Tl(0001)/YOF(0001) interface
functional: ML-r²SCAN+rVV10 with HSE06 band edges
electron barrier: 2.44 eV

Ca(001)/BaO-ended BaTiO₃(001) interface
functional: ML-r²SCAN+rVV10 with HSE06 band edges
electron barrier: -0.02 eV

Pb(111)/BiOCl(001) interface
functional: ML-r²SCAN+rVV10 with HSE06 band edges
electron barrier: -0.15 eV

Bi(0001)/La₂SiO₅(−101) interface
functional: ML-r²SCAN+rVV10 with HSE06 band edges
electron barrier: 3.26 eV

Co(0001)/LiYF₄(101) interface
functional: ML-r²SCAN+rVV10 with HSE06 band edges
electron barrier: 4.26 eV

Ca(001)/Sr-ended SrZrO₃(101) interface
functional: ML-r²SCAN+rVV10 with HSE06 band edges
electron barrier: 0.58 eV

Os(0001)/Si₂N₂O(110) interface
functional: ML-r²SCAN+rVV10 with HSE06 band edges
electron barrier: 4.31 eV

Pd(001) on BAs(110) (zinc blende structure)
functional: ML-r²SCAN+rVV10 with HSE06 band edges
electron barrier: 1.60 eV